Surrogate-model predictions

Task: estimate the surrogate r2SCAN+rVV10 result for the cubic Nb3Pt(110)/cubic ZrMo2(100) interface.
Answer: work of separation per unit area 4.66 J/m2

Task: estimate the surrogate r2SCAN+rVV10 result for the orthorhombic VB(010)/hexagonal LiO(11-20) interface (remark: this method failed a lab check: work of separation).
Answer: work of separation per unit area 6.15 J/m2

Task: estimate the surrogate r2SCAN+rVV10 result for the orthorhombic LaYO3(100)/cubic BeS(110) interface.
Answer: work of separation per unit area 1.44 J/m2

Q: What does surrogate r2SCAN+rVV10 give for the cubic CoSi2(111)/orthorhombic YGe3(010) interface?
A: The work of separation per unit area is 2.59 J/m2.

Q: What does surrogate r2SCAN+rVV10 give for the orthorhombic CoB(001)/cubic Li(110) interface?
A: The work of separation per unit area is 2.62 J/m2.

Q: What does surrogate r2SCAN+rVV10 give for the cubic Fe3O4(110)/TaN(11-20) [P-6m2] interface?
A: The work of separation per unit area is 2.89 J/m2.

Q: What does surrogate r2SCAN+rVV10 give for the cubic TlCl(110)/cubic LiF(100) interface?
A: The work of separation per unit area is 0.3 J/m2.

Task: estimate the surrogate r2SCAN+rVV10 result for the cubic Ni(111)/trigonal La2O2S(01-11) interface (remark: this method failed a lab check: work of separation).
Answer: work of separation per unit area 1.32 J/m2

Task: estimate the surrogate r2SCAN+rVV10 result for the trigonal MgCl2(0001)/cubic KCl(100) interface.
Answer: work of separation per unit area 0.17 J/m2

Task: estimate the surrogate r2SCAN+rVV10 result for the hexagonal LaGa2(10-12)/W(100) [Im-3m] interface.
Answer: work of separation per unit area 4 J/m2

Task: estimate the surrogate r2SCAN+rVV10 result for P4/mmm FePt(101) on C2/c ZnSiO3(100) (remark: this method failed a lab check: work of separation).
Answer: work of separation per unit area 1.12 J/m2

Task: estimate the surrogate r2SCAN+rVV10 result for the orthorhombic Cu3Al(100)/tetragonal SrZnF4(101) interface (remark: this method failed a lab check: work of separation).
Answer: work of separation per unit area 1.31 J/m2

Q: What does surrogate r2SCAN+rVV10 give for Ni(001)/polar orthorhombic hafnia-structured HfO2(100) (remark: this method failed a lab check: a work of adhesion's change between two substrates)?
A: The interface separation energy is 1.79 J/m2.

Task: estimate the surrogate r2SCAN+rVV10 result for the tetragonal Ta4N5(001)/monoclinic HgCdO2(11-1) interface (remark: this method failed a lab check: work of separation).
Answer: work of separation per unit area 3.36 J/m2

Q: What does surrogate r2SCAN+rVV10 give for the hexagonal Hf(10-11)/monoclinic Pt3Si(10-1) interface?
A: The work of separation per unit area is 4.87 J/m2.

Q: What does surrogate r2SCAN+rVV10 give for I4/mmm In(001) on P-43m Cu3VS4(110) (remark: this method failed a lab check: work of separation)?
A: The work of separation per unit area is 0.93 J/m2.

Task: estimate the surrogate r2SCAN+rVV10 result for I4/mmm TaNi2(112) on P6/mmm ZrB2(10-11).
Answer: work of separation per unit area 4.58 J/m2

Task: estimate the surrogate r2SCAN+rVV10 result for the tetragonal Mo2B(211)/cubic CsPbCl3(100) interface (remark: this method failed a lab check: work of separation).
Answer: work of separation per unit area 1.25 J/m2

Task: estimate the surrogate r2SCAN+rVV10 result for Fd-3m LaRu2(110) on Fm-3m Rh(110).
Answer: work of separation per unit area 4.92 J/m2

Q: What does surrogate r2SCAN+rVV10 give for the cubic VN(100)/cubic Ni(111) interface?
A: The work of separation per unit area is 2.81 J/m2.

Task: estimate the surrogate r2SCAN+rVV10 result for P2/c ZnWO4(010) on Immm Li2PdO2(011).
Answer: work of separation per unit area 0.88 J/m2

Task: estimate the surrogate r2SCAN+rVV10 result for the tetragonal IrO2(100)/hexagonal Hf5Si3(10-10) interface.
Answer: work of separation per unit area 5.96 J/m2

Q: What does surrogate r2SCAN+rVV10 give for Li(110)/NaTaO3(010) (remark: this method failed a lab check: a work of adhesion's change between two substrates)?
A: The interface separation energy is 1 J/m2.

Task: estimate the surrogate r2SCAN+rVV10 result for the orthorhombic ScSi(001)/tetragonal CaGeN2(001) interface (remark: this method failed a lab check: work of separation).
Answer: work of separation per unit area 2.28 J/m2

Q: What does surrogate r2SCAN+rVV10 give for the cubic RbI(100)/orthorhombic SrHfO3(010) interface?
A: The work of separation per unit area is 0.47 J/m2.

Task: estimate the surrogate r2SCAN+rVV10 result for the cubic PrCd(100)/cubic LaRu2(111) interface.
Answer: work of separation per unit area 2.79 J/m2

Task: estimate the surrogate r2SCAN+rVV10 result for the rhombohedral SrSn2As2(0001)/cubic Al(110) interface.
Answer: work of separation per unit area 0.67 J/m2

Q: What does surrogate r2SCAN+rVV10 give for I-42d AgGaTe2(110) on F-43m CdSe(110)?
A: The work of separation per unit area is 0.85 J/m2.

Q: What does surrogate r2SCAN+rVV10 give for P-1 HfZrO4(001) [baddeleyite (001)] on P63mc CdSe(10-10)?
A: The work of separation per unit area is 0.53 J/m2.

Q: What does surrogate r2SCAN+rVV10 give for the cubic Pd(100)/hexagonal Sc5Si3(10-10) interface?
A: The work of separation per unit area is 4.62 J/m2.

Task: estimate the surrogate r2SCAN+rVV10 result for the monoclinic Ta6S(100)/hexagonal Tm(10-10) interface.
Answer: work of separation per unit area 3.03 J/m2

Task: estimate the surrogate r2SCAN+rVV10 result for the cubic ScPt3(111)/cubic TaIr3(111) interface.
Answer: work of separation per unit area 5.41 J/m2